Surrogate-model predictions

When Ga substituting for Al paired with a S_O substitution in alpha-Al2O3 is calculated with surrogate HSE06, the binding energy evaluated at the conduction band's bottom is 0.79 eV. When the first-neighbour pair formed by a vacancy on the Hf sublattice and a single Cu interstitial in hafnon, HfSiO4 is calculated with estimated HSE06 (remark: shallow levels aren't counted), the +2/+1 ionization level above the VBM is 0.57 eV. When the Si_Ga-V_Ga pair in wurtzite GaN in P63mc is calculated with ML-HSE06, the binding energy (positive if they attract) (Si_Ga(+1) + v_Ga(-3) → Si_Ga–v_Ga(-2)) is 1.57 eV. When Be on Zr's site next to W on Hf's site in HfZrO4 in Pc (an ordered alloy) is calculated with ML-predicted HSE06 (remark: shallow levels aren't counted), the transition level for 0/-1 relative to the VBM is 3.55 eV. When the +1 state of Au on the Si site paired with a Si vacancy in SiC (4H) is calculated with ML-r2SCAN, the rate-limiting migration barrier is 4.16 eV. We ran ML-predicted HSE06 on Fe on Si's site next to N on O's site in α-quartz SiO2 and found that its binding energy of the -2 complex is -1.48 eV. When the Ca_In-Sr_In complex in bixbyite In2O3 is calculated with ML-HSE06 (remark: shallow levels aren't counted), the E(+1/0) − E_VBM is 0.64 eV. When a nearest-neighbor pair of a Li atom at an interstitial site and a Mn_Ti substitution in rutile TiO2 is calculated with ML-predicted HSE06, the association energy for Mn_Ti(+2) + Li_i(+1) → Mn_Ti–Li_i(+3) is -0.02 eV. We ran surrogate HSE06 on the Li-on-Mo substitution immediately neighbouring the O_S substitutional defect in 2H-MoS2 in P63/mmc (remark: shallow levels aren't counted) and found that its transition level for 0/-1 relative to the VBM is 0.22 eV. When a Se atom occupying a P site paired with W in place of one In atom in cubic InP in F-43m is calculated with ML-predicted HSE06 (remark: shallow levels aren't counted), the +3/+2 level below the conduction band minimum is 1.34 eV. When interstitially diffusing Se in the +1 charge state in zircon, ZrSiO4 is calculated with estimated HSE06, the migration barrier is 0.53 eV. We ran ML-HSE06 on a complex of Ca in place of one Ga atom and P at a Ga site in monoclinic Ga2O3 and found that its complex binding energy, Ca_Ga(-1) + P_Ga(0) → Ca_Ga–P_Ga(-1) is 0.42 eV. We ran ML-r2SCAN on the K_C-V_C pair with charge +1 in diamond and found that its migration enthalpy is 8.36 eV. We ran ML-HSE06 on a pair made of an interstitial vanadium atom and a sulfur vacancy in 2H-WS$_2$ and found that its complex binding energy (positive means attraction) for (V$_{\mathrm{S}}$-vanadium$_{\mathrm{i}}$)$^{0}$ from V$_{\mathrm{S}}^{-1}$ + vanadium$_{\mathrm{i}}^{+1}$ is 1.97 eV. When a Ga_Zn substitution next to Ga replacing a Zn atom in ZnTe in F-43m is calculated with surrogate HSE06, the binding energy of the neutral pair is 0.9 eV. We ran surrogate HSE06 on the Li_i-Li_i complex in wurtzite ZnO and found that its pair binding energy (Li_i(+1) + Li_i(+1) → Li_i–Li_i(+2)) is -0.32 eV. We ran estimated HSE06 on the C_O-F_O complex in rutile SnO2 in P42/mnm and found that its binding energy in the neutral charge state is 1.46 eV. When one Sn atom in place of a host Sc atom next to the H_i defect in bixbyite Sc2O3 is calculated with ML-estimated HSE06 (remark: shallow levels aren't counted), the 0/-2 thermodynamic level (from VBM) is 4.72 eV. We ran ML-estimated HSE06 on Ba on the Hf site next to a Re_Hf substitution in monoclinic HfO2 (remark: shallow levels aren't counted) and found that its 0/-1 ionization level above the VBM is 3.07 eV. When C on the N sublattice and Sn on the Al sublattice side by side in 2H-AlN is calculated with ML-estimated HSE06, the stabilization energy of the pair in C_N(0) + Sn_Al(+1) → C_N–Sn_Al(+1) is 0.63 eV. We ran ML-estimated HSE06 on the 1NN complex of the Zr vacancy with a single N atom replacing O in monoclinic ZrO2 in P21/c and found that its complex binding energy, N_O(+3) + v_Zr(0) → N_O–v_Zr(+3) is 5.71 eV. When the -3 state of Lu_B with a neighbouring V_B in BN (zinc-blende) is calculated with ML-r2SCAN, the migration energy is 3.75 eV. We ran ML-estimated HSE06 on Ge substituting for Mg paired with a single Se atom replacing O at nearest-neighbour distance in periclase (MgO) (remark: shallow levels aren't counted) and found that its ε(0/-1) − E_V is 5.94 eV. We ran ML-HSE06 on Ba substituting for Ga next to an O_i interstitial in 3C-GaP (remark: shallow levels aren't counted) and found that its transition level above valence band (+1/0) is 0.38 eV.